{"formula": "rhombohedral Sr₂BiBr", "sg": "R-3m", "xc": "ML-r2SCAN+rVV10", "ΔH_f (incl. SOC) [eV atom⁻¹]": -1.57}